Approximate values from a learned model for real and hypothetical materials (not first-principles results).

When AlGaSb (Al content 31.25%)/AlAsSb (Sb content 62.5%), coherently strained to (001)-oriented InP is calculated with ML-HSE06 with spin–orbit coupling (remark: this method failed a lab check), the valence band lineup (Al0.3125Ga0.6875Sb measured from AlAs0.375Sb0.625) is 0.66 eV.

When the lanthanum hafnium oxide La2Hf2O7 [Fd-3m] (evaluated at temperature T = 300 K) is calculated with ML-DFT-r2SCAN, the phonon thermal conductivity of the isotopically pure crystal is 2.79 W/(m·K).

We ran ML-DFT-r2SCAN on the (110) surface of GaTe [Fm-3m] and found that its γ_surf is 0.24 J m-2.

When PtAl2 on top of CdZnTe2(110) is calculated with ML-DFT-r2SCAN, the specific interface energy γ_i is 0.88 J m-2.